Estimates from a network trained on simulations for possibly hypothetical materials (not calculations).

LaNd4N5 (I4) by ML-r2SCAN → CBM effective mass 0.257 m0
orthorhombic Mo-Co-Ni compound MoCoNi6 (Amm2) by ML-r2SCAN → formation energy from the elements 0.03 eV per atom
Ba5Bi2Te2Se6 (Cc) by ML-HSE06 → predicted energy gap 1.62 eV
amorphous Co94Si6 oxide by ML-r2SCAN (remark: a learned potential made the glass) → ε(0) 12.9
monoclinic barium manganese arsenide (BaMn2As2) (P2/m), (1 1 0) face by ML-r2SCAN → specific surface energy 0.74 J/m²
W(110)/rutile-type GeO2(110) interface by ML-r2SCAN+rVV10 (remark: this method failed a lab check) → work of separation 2.04 J/m²
monoclinic calcium vanadium oxide (Ca2V2O7) (C2/m) by ML-r2SCAN → effective mass (holes) 3.7 m0
La6PtSe3S2 (P1) by ML-HSE06 → predicted energy gap 0.00 eV